Estimates for ideal, clean interfaces

| crystal | method | remark | ideal work of separation (W_sep) [J/m2] |
|---|---|---|---|
| orthorhombic Pt3Ge2(001)/rhombohedral SbI3(0001) | estimated r²SCAN+rVV10 | this method failed a lab check: work of separation | 0.4 |
| CsCl-type VTc(110)/trigonal SiO2(10-10) | estimated r²SCAN+rVV10 | this method failed a lab check: work of separation | 3.2 |